These calculated values have been blurred a little, so none is exact

Compound; Space group; System; Functional; Result
α-Al₂O₃; R3̄c; carbon-zinc pair (CAl–ZnAl); approximate HSE06; association energy (C_Al[+1] + Zn_Al[0] -> (C_Al-Zn_Al)[+1], positive if bound) 0.56 eV
ferroelectric orthorhombic HfO₂; -; hydrogen-hydrogen pair (Hᵢ–Hᵢ); approximate HSE06; charge-state transition level (+2/0) referenced to the VBM 3.69 eV
ordered Hf₀.₅Zr₀.₅O₂; Pc; tungsten-oxygen pair (W_Hf–Oᵢ), an ordered alloy; approximate HSE06; association energy (W_Hf[+2] + Oᵢ[−2] -> (W_Hf-Oᵢ)[0], positive if bound) 1.08 eV
ZrO2; P21/c; Mn migration by the interstitial mechanism, monoclinic, charge +3, unpaired electrons: 4; approximate r²SCAN; energy barrier for migration along [1 0 1] 2.72 eV